Estimates, from a fitted model

Table. ML-estimated band-gap energy [electron volts].
RbTbEr3As3Se14 = 1.4
Cd0.98Zn0.02Te = 1.5
CsSbTe3 = 0.8
La3W(BrO2)3 = 3.6
Zn3WN4 = 2.7
Ca2SrAs2 = 1.9
Ca2LaHf2C6N13 = 3.7
Be2GeBi2O7 = 3.3
RbBiPbO4 = 2.4
CoC2S1.9O0.1N2 = 3.1
Y0.64Lu0.36I3 = 3.6
Hf3BiSCl13 = 3.1
FeGe0.35Si0.65 = 0.12
Mn(AsSe2)2 = 1.1
Ca2V2(SO5)3 = 2.5
Ba3Ag2Ge2S8 [I-43d] = 2.7
Br0.1N0.9 = 4.1
LaTiBr5O16 = 3.8
SiMnTeO6 = 3.0
Rb0.15Cs3.85CuSb2Cl12 = 1.2
BiSBr0.86Cl0.14 = 1.9
GaAgSiTe4 = 1.5
La3S(HO2)3 = 4.3
Li2In1.9Pd0.1GeS6 = 3.1
Ca5Ge2Sb3Br3O12 = 3.6
Cs4Dy3S14 [C2/c] = 2.6
Ca3FeIrO6 = 1.4
O14SbTeTl7 = 2.3
CuYPtSe3 = 0.9
Ag2CdZn3Fe2S8 = 1.7
K2Sn0.99Se0.01Cl6 = 4.0
K2S0.98Se0.02 = 2.1